Estimates for ideal, clean interfaces

the P-62m Pd2Ge(10-10)/C2/m TaAs2(20-1) interface was studied in surrogate r²SCAN+rVV10, where its ideal work of separation equals 2.32 J m⁻².

Within surrogate r²SCAN+rVV10, the I4/mcm Cr5B3(112)/P63/mmc Zr(10-10) interface is found to have an ideal work of separation of 4.85 J m⁻².

Within surrogate r²SCAN+rVV10, Pm-3m PdCu3(111) on P63/mmc Os(10-11) is found to have an ideal work of separation of 4.43 J m⁻².

the Cmcm YBO3(100)/Pbam Ca2SnO4(010) interface was studied in surrogate r²SCAN+rVV10, where its ideal work of separation equals 1.24 J m⁻².

the P6/mmm ThNi2(10-10)/P63/mcm Ti5Si3(10-10) interface was studied in surrogate r²SCAN+rVV10, where its ideal work of separation equals 4.69 J m⁻².

Within surrogate r²SCAN+rVV10, I4/mmm VNi3(101) on I4/mmm Ba2PbO4(001) (remark: this method failed a lab check: work of separation) is found to have an ideal work of separation of 3.18 J m⁻².

Within surrogate r²SCAN+rVV10, the Pm-3m Ca3SnO(110)/R-3m CsICl2(01-12) interface is found to have an ideal work of separation of 1.92 J m⁻².

the P-4m2 InGaSb2(100) [zincblende (110)]/I-42m Cu2CdSiTe4(001) interface was studied in surrogate r²SCAN+rVV10, where its ideal work of separation equals 0.42 J m⁻².

Within surrogate r²SCAN+rVV10, the Im-3m V(110)/P42/mnm MoO2(100) interface is found to have an ideal work of separation of 4.53 J m⁻².

Within surrogate r²SCAN+rVV10, the P63/mmc Ti(0001)/P42/mnm NiF2(101) interface (remark: this method failed a lab check: work of separation) is found to have an ideal work of separation of 1.91 J m⁻².

the Pm-3m Ba3SnO(110)/P4/nmm SnO(001) interface was studied in surrogate r²SCAN+rVV10 (remark: this method failed a lab check: work of separation), where its ideal work of separation equals 0.47 J m⁻².

Pm-3m CoGa(110) on P6/mmm YSi2(11-20) was studied in surrogate r²SCAN+rVV10, where its ideal work of separation equals 2.45 J m⁻².

Within surrogate r²SCAN+rVV10, the Fd-3m MgCu2(111)/Pm-3n Nb3Te(111) interface is found to have an ideal work of separation of 3.17 J m⁻².

P63/mmc Cr2AlC(10-10) on I-43d Th3P4(110) was studied in surrogate r²SCAN+rVV10 (remark: this method failed a lab check: work of separation), where its ideal work of separation equals 1.75 J m⁻².

Cm AlGa3N4(010) [wurtzite (11-20)] on Pm-3m K3OI(100) was studied in surrogate r²SCAN+rVV10, where its ideal work of separation equals 1.83 J m⁻².

Within surrogate r²SCAN+rVV10, the R-3m TlBiTe2(0001)/R-3m Bi2Te2Se(0001) interface is found to have an ideal work of separation of 0.31 J m⁻².

the Pnma SrCaSn(001)/P4bm Ba2TiSi2O8(100) interface was studied in surrogate r²SCAN+rVV10, where its ideal work of separation equals 1.75 J m⁻².

the I4/mmm In(001)/R-3m RbNdS2(10-11) interface was studied in surrogate r²SCAN+rVV10 (remark: this method failed a lab check: work of separation), where its ideal work of separation equals 0.39 J m⁻².

Within surrogate r²SCAN+rVV10, the P63/mmc Ti2InN(0001)/4H SiC(0001)B interface (remark: this method failed a lab check: work of separation) is found to have an ideal work of separation of 6.44 J m⁻².

the P63/mmc Ru(0001)/P6222 NbSi2(10-11) interface was studied in surrogate r²SCAN+rVV10, where its ideal work of separation equals 4.64 J m⁻².

Within surrogate r²SCAN+rVV10, the P6222 TaGe2(10-11)/P63/mmc Mg(0001) interface is found to have an ideal work of separation of 1.78 J m⁻².

the I4/mmm VNi3(101)/Fm-3m YP(100) interface was studied in surrogate r²SCAN+rVV10, where its ideal work of separation equals 2.93 J m⁻².

the Pm-3m VTc(110)/I41/amd ThCl4(100) interface was studied in surrogate r²SCAN+rVV10 (remark: this method failed a lab check: work of separation), where its ideal work of separation equals 0.48 J m⁻².

the Pb(001)/C-terminated W2C(110) interface was studied in surrogate r²SCAN+rVV10 (remark: this method has passed no lab check, and failed one on pairs that react), where its ideal work of separation equals 1.41 J m⁻².

the Im-3m Li(110)/Fm-3m PbSe(100) interface was studied in surrogate r²SCAN+rVV10 (remark: this method failed a lab check: work of separation), where its ideal work of separation equals 1.16 J m⁻².

Within surrogate r²SCAN+rVV10, the P63/m Si3N4(0001)/P-3m1 AgScSe2(10-10) interface is found to have an ideal work of separation of 1.75 J m⁻².

Within surrogate r²SCAN+rVV10, the Fm-3m Pt(100)/I-4 Zr3Te(101) interface is found to have an ideal work of separation of 4.93 J m⁻².

Within surrogate r²SCAN+rVV10, the Pnma LaYO3(100)/F-43m ZnTe(110) interface is found to have an ideal work of separation of 1.17 J m⁻².

P-3m1 SrZn2As2(10-11) on R-3m RbSmSe2(10-11) was studied in surrogate r²SCAN+rVV10, where its ideal work of separation equals 0.55 J m⁻².

Fm-3m YH2(111) on Fm-3m LuS(100) was studied in surrogate r²SCAN+rVV10, where its ideal work of separation equals 0.95 J m⁻².

Within surrogate r²SCAN+rVV10, F-43m GaP(110) on Fm-3m NaCl(110) is found to have an ideal work of separation of 0.73 J m⁻².

Within surrogate r²SCAN+rVV10, the Pnnm Pd2B(101)/Pnnm Ti2Se(010) interface is found to have an ideal work of separation of 2.85 J m⁻².